Estimated by a model fitted to DFT

| crystal | case | method | energy gain upon Mn_Hf(+2) + Sc_Hf(0) → Mn_Hf–Sc_Hf(+2) [eV] |
|---|---|---|---|
| monoclinic HfO2 | nearest-neighbour configuration of a single Sc atom replacing Hf and Mn at a site normally held by Hf | ML-HSE06 | 0.3 |